ML-r²SCAN+rVV10 gives a Pd(100) contact to Bi2Se3 monolayer a rigid work of separation of 2.3 J m⁻².
ML-r²SCAN+rVV10 gives a PdBi2 contact to InSe monolayer a rigid work of separation of 0.3 J m⁻².
ML-r²SCAN+rVV10 gives monolayer MoTe2 on ZrTe2 a rigid work of separation of 0.3 J m⁻².
ML-r²SCAN+rVV10 predicts that a Mg(0001) contact to BiOCl monolayer has a rigid work of separation of 0.3 J m⁻².
ML-r²SCAN+rVV10 gives a Re(10-10) contact to InSe monolayer a rigid work of separation of 4.0 J m⁻².
ML-r²SCAN+rVV10 gives an IrTe2 contact to ZrNCl monolayer a rigid work of separation of 0.2 J m⁻².
ML-r²SCAN+rVV10 gives a TiC(100) contact to PdS2 monolayer a rigid work of separation of 0.6 J m⁻².
ML-r²SCAN+rVV10 gives a TiS2 contact to MoSSe monolayer (Se side down) a rigid work of separation of 0.3 J m⁻².
ML-r²SCAN+rVV10 predicts that monolayer InSe on TiC(100) has a rigid work of separation of 0.4 J m⁻².
ML-r²SCAN+rVV10 gives an Os(10-10) contact to arsenene monolayer a rigid work of separation of 3.2 J m⁻².
ML-r²SCAN+rVV10 predicts that an Au(111) contact to PtSe2 monolayer has a rigid work of separation of 0.8 J m⁻².
ML-r²SCAN+rVV10 gives monolayer GaTe on Ag(110) a rigid work of separation of 0.6 J m⁻².
ML-r²SCAN+rVV10 predicts that an Ir(111) contact to MoSSe monolayer (Se side down) has a rigid work of separation of 1.2 J m⁻².
ML-r²SCAN+rVV10 predicts that monolayer h-BN on NiSi2(111) has a rigid work of separation of 0.3 J m⁻².
ML-r²SCAN+rVV10 gives monolayer antimonene on Cu(100) a rigid work of separation of 1.2 J m⁻².
ML-r²SCAN+rVV10 gives a Mo(110) contact to GeSe monolayer a rigid work of separation of 4.1 J m⁻².
ML-r²SCAN+rVV10 predicts that a Mo(110) contact to phosphorene monolayer has a rigid work of separation of 4.8 J m⁻².
ML-r²SCAN+rVV10 predicts that a Cd(0001) contact to MoSi2N4 monolayer has a rigid work of separation of 0.4 J m⁻².
ML-r²SCAN+rVV10 gives an Al(111) contact to PtS2 monolayer a rigid work of separation of 0.8 J m⁻².
ML-r²SCAN+rVV10 predicts that monolayer PtTe2 on As(0001) has a rigid work of separation of 0.3 J m⁻².
ML-r²SCAN+rVV10 predicts that a TiN(100) contact to MoSSe monolayer (Se side down) has a rigid work of separation of 0.6 J m⁻².
ML-r²SCAN+rVV10 predicts that a CoSi2(111) contact to α-In2Se3 monolayer (tetrahedral In down) has a rigid work of separation of 0.3 J m⁻².
ML-r²SCAN+rVV10 gives a WSi2(110) contact to SnS2 monolayer a rigid work of separation of 3.2 J m⁻².
ML-r²SCAN+rVV10 gives a Sb(0001) contact to PtS2 monolayer a rigid work of separation of 0.3 J m⁻².
ML-r²SCAN+rVV10 gives a Pd(111) contact to GaS monolayer a rigid work of separation of 1.2 J m⁻².
ML-r²SCAN+rVV10 predicts that monolayer HfS2 on Cu3Au(111) has a rigid work of separation of 0.8 J m⁻².
ML-r²SCAN+rVV10 gives an Os(10-10) contact to HfSe2 monolayer a rigid work of separation of 1.4 J m⁻².
ML-r²SCAN+rVV10 predicts that a Mg(0001) contact to SnS2 monolayer has a rigid work of separation of 7.9 J m⁻².
ML-r²SCAN+rVV10 gives monolayer arsenene on Sn(100) a rigid work of separation of 0.4 J m⁻².
ML-r²SCAN+rVV10 predicts that a Cu3Au(111) contact to ZrSe2 monolayer has a rigid work of separation of 0.9 J m⁻².
ML-r²SCAN+rVV10 gives a W(111) contact to ZrNCl monolayer a rigid work of separation of 0.8 J m⁻².
ML-r²SCAN+rVV10 predicts that a Ru(11-20) contact to MoS2 monolayer has a rigid work of separation of 2.3 J m⁻².